Learned estimates of DFT results (not calculations):

We ran ML-r2SCAN on La2CuAu2 (Immm) and found that its G is 14.9 GPa. When MgPdAl (P-62m) is calculated with ML-r2SCAN, the G is 32.1 GPa. We ran ML-r2SCAN on Na4Al3Ge3O12Br (P-1) and found that its G is 25.5 GPa. When CrPd2Ag (P4/mmm) is calculated with ML-r2SCAN, the G is 52 GPa.